Estimates for ideal, clean interfaces

[ML-r2SCAN+rVV10] Pb(111) on PbWO4(001) (scheelite type) (remark: this method failed a lab check: a work of adhesion's change between two substrates): interfacial cleavage energy = 0.5 J m⁻²
[ML-r2SCAN+rVV10] WSi2(110)/Cu2CdSiSe4(010) (remark: this method failed a lab check: work of separation): work of separation (WoS) = 1.2 J m⁻²
[ML-r2SCAN+rVV10] RuO2(101)/CsH(100) (remark: this method failed a lab check: work of separation): work of separation (WoS) = 0.6 J m⁻²
[ML-r2SCAN+rVV10] Pm-3n Mo3Ga(110) on P42/mnm V8N(100): work of separation (WoS) = 5.7 J m⁻²